ML-r2SCAN+rVV10 gives RuAl(110) deposited on MoN(10−11) (δ-MoN type) (remark: this method failed a lab check) a work of separation of 3.81 J/m². ML-r2SCAN+rVV10 gives Pt3Sn(111) deposited on Sr-terminated SrHfO3(101) (orthorhombic perovskite type) (remark: this method failed a lab check) a work of separation of 1.21 J/m². ML-r2SCAN+rVV10 predicts that In(101) deposited on KCl(001) (rock salt type) (remark: this method failed a lab check) has a work of separation of 0.25 J/m². ML-r2SCAN+rVV10 predicts that Li(110) deposited on N-terminated TaN(11−21) (ε-TaN structure) (remark: this method failed a lab check) has a work of separation of 2.40 J/m².